Machine-learning estimates, not calculations

estimated hybrid DFT (HSE06) predicts that a complex of Ag incorporated on the Hf sublattice and Sc incorporated on the Hf sublattice (AgHf–ScHf) in monoclinic hafnium oxide in P2_1/c has a binding energy of the complex for EF at midgap (positive means attraction) of -0.49 eV.

ML-predicted hybrid DFT (HSE06) gives a complex of Re incorporated on the Mo sublattice and F in an interstitial position (Re_Mo–F_i) in 2H-molybdenum disulfide a binding energy of the complex for EF at midgap (positive means attraction) of 0.35 eV.

ML-estimated hybrid DFT (HSE06) gives Al on C's site next to Pd on C's site in C in Fd-3m a binding energy of the complex for neutral pair from neutral constituents (positive means attraction) of 3.03 eV.

surrogate hybrid DFT (HSE06) predicts that Na on Sr's site next to Si on O's site in tetragonal SrTiO3 in I4/mcm has a binding energy of the complex for (Na_Sr–Si_O)^3- formed from Na_Sr^- + Si_O^2- (positive means attraction) of -0.07 eV.

ML-hybrid DFT (HSE06) predicts that a complex of C incorporated on the O sublattice and S incorporated on the N sublattice (CO–SN) in disilicon dinitride oxide in Cmc2_1 has a binding energy of the complex for (C_O–S_N)^0 formed from C_O^- + S_N^+ (positive means attraction) of 1.16 eV.

estimated hybrid DFT (HSE06) gives a complex of Cl incorporated on the S sublattice and Cu in an interstitial position (Cl_S–Cu_i) in 2H-tungsten disulfide a binding energy of the complex for neutral pair from neutral constituents (positive means attraction) of 0.6 eV.

ML-estimated hybrid DFT (HSE06) gives a complex of Ga at a substitutional site and Zn at a substitutional site (GaGe–ZnGe) in germanium-I a binding energy of the complex for EF at the VBM (positive means attraction) of -0.11 eV.

estimated DFT (r2SCAN) gives Zr migration by the vacancy mechanism in SiC in P63mc (4H, on Si's site, paired with a vacancy of Si, charge +1) a migration barrier of 5.64 eV.

ML-DFT (r2SCAN) predicts that diffusion of the P_As-V_As complex in zinc-blende aluminum arsenide in F-43m (charge state +1) has a migration barrier of 2.57 eV.

estimated hybrid DFT (HSE06) gives a complex of Ti incorporated on the Zn sublattice and the Zn self-interstitial (Ti_Zn–Zn_i) in B4 zinc oxide a binding energy of the complex for (Ti_Zn–Zn_i)^4+ formed from Ti_Zn^2+ + Zn_i^2+ (positive means attraction) of -1.72 eV.

estimated hybrid DFT (HSE06) gives a complex of Mg incorporated on the In sublattice and Li in an interstitial position (Mg_In–Li_i) in bixbyite indium oxide in Ia-3 a binding energy of the complex for (Mg_In–Li_i)^+ formed from Mg_In^0 + Li_i^+ (positive means attraction) of 0.25 eV.

ML-predicted hybrid DFT (HSE06) gives a complex of Be incorporated on the In sublattice and P incorporated on the In sublattice (BeIn–PIn) in CuAu-I ordered As2GaIn in P-4m2 (ordered alloy) a binding energy of the complex for (Be_In–P_In)^+ formed from Be_In^- + P_In^2+ (positive means attraction) of 0.43 eV.

ML-estimated hybrid DFT (HSE06) predicts that P_i migration in corundum alumina in R-3c (charge state +3) has a migration barrier of 2.78 eV.

estimated hybrid DFT (HSE06) gives a complex of O incorporated on the N sublattice and O in an interstitial position (O_N–O_i) in wurtzite gallium nitride in P6_3mc a binding energy of the complex for (O_N–O_i)^- formed from O_N^+ + O_i^2- (positive means attraction) of 2.2 eV.

ML-predicted hybrid DFT (HSE06) predicts that a complex of a Sn-site vacancy and Mn in an interstitial position (V_Sn–Mn_i) in rutile tin dioxide in P4_2/mnm has a binding energy of the complex for neutral pair from neutral constituents (positive means attraction) of 6.16 eV.

ML-DFT (r2SCAN) predicts that N migration by the interstitial mechanism in CdTe in F-43m (zinc-blende, charge 0) has a migration barrier of 0.84 eV.